formula	symmetry	case	theory	remark	result
Ca₀.₅Sr₀.₅TiO₃/Pb₀.₅Sr₀.₅SnO₃ heterostructure, coherently strained to (001)-oriented GdScO₃	-	-	an ML model of a dielectric-dependent hybrid+SOC	this method failed a lab check	electron barrier from Sr₀.₅Ca₀.₅TiO₃ into Sr₀.₅Pb₀.₅SnO₃ 0.16 eV
CaGa₄O₇(20-1) (C2/c)/Tb₂O₂Te(101) (I4/mmm) interface	-	-	ML-r2SCAN+rVV10 with HSE06 band edges	4f levels left out	hole barrier from CaGa₄O₇ into Tb₂O₂Te -3.02 eV
fcc Zn	-	Mg in dilute solid solution	ML-r2SCAN	-	E_sol relative to the pure solute element 0.01 eV
Er₃Ti₁₂Ag₃Sn₄As₈	P4/nmm, #129	-	ML-r2SCAN	-	Drude plasma frequency 2.42 eV
Ni₂IrPt	P4/mmm, #123	-	ML-r2SCAN	-	compression modulus 257 GPa
ordered Ga₀.₅Al₀.₅P	R3m, #160	interstitial phosphorus (Pᵢ)	ML-r2SCAN with HSE06 band edges	further charges may be stable	(0/+1) donor level above the valence band 0.97 eV
Pt(001) on VB(111)	-	-	ML-r2SCAN+rVV10	this method failed a lab check	separation work 5.03 J m-2
CaFeO₂F	C2/c, #15	-	ML-r2SCAN+U and HSE06	-	static relative permittivity 16.3